Estimates from a network trained on simulations for real and hypothetical materials:

Within ML-r2SCAN, tetragonal Ga4MnRh3Y2 (space group #115) is found to have a bulk modulus of 121 GPa.